Estimated by a model fitted to DFT

At the ML-estimated r2SCAN+rVV10 level, NaCl-type PaN (111) on an orthorhombic BaAg2 (011) substrate shows a work of separation of 1.7 J/m². At the ML-estimated r2SCAN+rVV10 level, rhombohedral Ti5Al2C3 (0001) on a cubic Pd3Sn (110) substrate shows a work of separation of 4.3 J/m². According to ML-estimated r2SCAN+rVV10, monoclinic Ta6S (100) on a polar orthorhombic ZrO2 (100) substrate (remark: this method failed a lab check: work of separation) has a work of separation of 2.3 J/m². At the ML-estimated r2SCAN+rVV10 level, orthorhombic Zr3AlN (001) on a rock-salt NbN (100) substrate shows a work of separation of 2.8 J/m².